# Surrogate-model predictions for materials that may not exist (not first-principles results)

| crystal | symmetry | case | theory | remark | result |
|---|---|---|---|---|---|
| HfGa<sub>3</sub> | #139 | - | ML-r2SCAN meta-GGA | - | electron-phonon resistivity at 300 K 11.7 μΩ cm |
| BaEuSiS4 | P21/m | (10-1) surface | ML-r²SCAN+rVV10 | - | surface energy σ 0.49 J/m2 |
| AlNbO<sub>4</sub> | #12 | Nb<sub>Al</sub> | ML-r²SCAN with HSE06 band edges | further charges may be stable | trap level E<sub>t</sub> − E<sub>v</sub> (0/+) 4.31 eV |
| film of Na<sub>2</sub>Te (110) on TiS<sub>3</sub> (001) | - | - | ML-r²SCAN+rVV10 with HSE06 band edges | - | valence-band edge of Na<sub>2</sub>Te above that of TiS<sub>3</sub> 0.39 eV |
| P42/mnm ZnF2(100) on I4122 CdAs2(100) | - | - | ML-r²SCAN+rVV10 with HSE06 band edges | - | valence-band edge of ZnF<sub>2</sub> above that of CdAs<sub>2</sub> -4.54 eV |
| Ca3Au4P2 | C2/m | - | ML-r2SCAN meta-GGA | - | plasma energy 3.59 eV |
| pseudobrookite-structured Ta<sub>3</sub>N<sub>5</sub> (110) covered by NiAl (110) | - | - | ML-r²SCAN+rVV10 with HSE06 band edges | - | n-type Schottky barrier 0.38 eV |
| ScSi (111) with an Al (110) overlayer | - | - | ML-r²SCAN+rVV10 | this method failed a lab check | interfacial work of separation 1.86 J/m2 |